La8Co2Ge (C2/m)
functional: ML-DFT (r2SCAN)
plasma frequency: 2.05 eV

Ru4CuIn3Zn16 (Amm2)
functional: ML-DFT (r2SCAN)
plasma frequency: 3.26 eV

AuGa5Ti2MgCa6 (Pmm2)
functional: ML-DFT (r2SCAN)
plasma frequency: 1.93 eV

Tc9V2Al2Mn19 (P2_12_12)
functional: ML-DFT (r2SCAN)
plasma frequency: 1.61 eV